Estimated by a model fitted to DFT

Formula, Space group, System, Theory, Remark, Result
rutile GeO2, P42/mnm, Na replacing a Ge atom paired with a Na atom occupying a Ge site, ML-HSE06, shallow levels aren't counted, location of ε(-4/-5) above the valence band edge 2.75 eV
4H-SiC, -, Ga on Si's site next to interstitial Cr, surrogate HSE06, -, energy gain upon Ga_Si(-1) + Cr_i(0) → Ga_Si–Cr_i(-1) 0.21 eV
zinc-blende GaAs, F-43m, nearest-neighbour pair of Sn occupying one Ga site and W at a site normally held by Ga, surrogate HSE06, -, stabilization energy of the pair in Sn_Ga(+1) + W_Ga(-1) → Sn_Ga–W_Ga(0) 0.31 eV
HfO2, Pca21, interstitial Mn next to interstitial Mn, ML-predicted HSE06, shallow levels aren't counted, transition level above valence band (+6/+4) 1.74 eV
wurtzite GaN, P63mc, Cr at an interstitial site directly beside C on the Ga sublattice, ML-estimated HSE06, shallow levels aren't counted, E(+4/+3) − E_VBM 0.13 eV
hexagonal La2O3, -, hafnium at a lanthanum site next to a P_La substitution, ML-estimated HSE06, shallow levels aren't counted, transition level for -2/-3 relative to the VBM 4.82 eV
zinc-blende InP, -, H_i defect next to Sb on the In sublattice, estimated HSE06, shallow levels aren't counted, +3/+1 charge-state transition energy above the VBM 0.35 eV
beta-Ga2O3, -, Si_O substitution paired with a Sn atom occupying a Ga site, surrogate HSE06, -, reaction energy gain for Si_O(+2) + Sn_Ga(+1) → Si_O–Sn_Ga(+3) -0.59 eV